Estimates for ideal, clean interfaces

formula  functional  remark  work of separation [J/m²]
film of TaO₂ (110) on IrSi (011)  ML-r2SCAN+rVV10  -  1.7
film of Zr₂Se (010) on Ni (110)  ML-r2SCAN+rVV10  -  4.2
P4/nmm BiOF(001) on R-3c LaAlO3(10-14)  ML-r2SCAN+rVV10  -  0.9
film of FeBO₃ (101̄4) on Cr₂O₃ (101̄1)  ML-r2SCAN+rVV10  -  1.2
P63/mmc TaS2(0001) on Fm-3m Rb2PbCl6(111)  ML-r2SCAN+rVV10  this method failed a lab check: work of separation  0.2
Pnma Co2Si(100) on Cmcm HfSi2(010)  ML-r2SCAN+rVV10  -  5.5
Al (111)/MoN (101̄1)  ML-r2SCAN+rVV10  this method has passed no lab check, and failed one on pairs that react  3
film of YNi₂ (100) on VRh₃ (100)  ML-r2SCAN+rVV10  -  4
Rh (001)/InTaO₄ (010)  ML-r2SCAN+rVV10  this method failed a lab check: a work of adhesion's change between two substrates  1.8
film of CuAlS₂ (101) on BaMg₂Sb₂ (0001)  ML-r2SCAN+rVV10  -  0.7
Fm-3m VH2(111) on Pm-3m ScPd3(100)  ML-r2SCAN+rVV10  -  2.5
film of Pt₂Si₃ (0001) on hexagonal MoTe₂ (0001)  ML-r2SCAN+rVV10  this method failed a lab check: work of separation  0.7
film of tetragonal YSi₂ (101) on ZnGa₂Se₄ (001)  ML-r2SCAN+rVV10  this method failed a lab check: work of separation  1.8
film of Ti₂AlN (101̄0) on Te (101̄0)  ML-r2SCAN+rVV10  this method failed a lab check: work of separation  1.7
I4/m Ti5Te4(110) on Immm Nb3B4(001)  ML-r2SCAN+rVV10  -  2.1
film of VN (100) on BaS (100)  ML-r2SCAN+rVV10  this method failed a lab check: work of separation  0.7
film of Co₂FeAl (100) on NdMg₂ (100)  ML-r2SCAN+rVV10  -  3.1
film of ScRh₃ (111) on SrZn₂As₂ (0001)  ML-r2SCAN+rVV10  this method failed a lab check: work of separation  2.3
film of MoP (101̄1) on CaO (100)  ML-r2SCAN+rVV10  this method failed a lab check: work of separation  1.1
film of FeAl₃Si₂ (001) on TiO (201̄)  ML-r2SCAN+rVV10  -  2.1
film of LuMg (110) on TaB₂ (101̄1)  ML-r2SCAN+rVV10  -  3
film of Zr (0001) on SrGa₄ (101)  ML-r2SCAN+rVV10  -  2.8
film of ZnWO₄ (110) on BaTiSi₃O₉ (0001)  ML-r2SCAN+rVV10  -  1.5
film of GaAs (110) on orthorhombic CaSnO₃ (010)  ML-r2SCAN+rVV10  -  0.9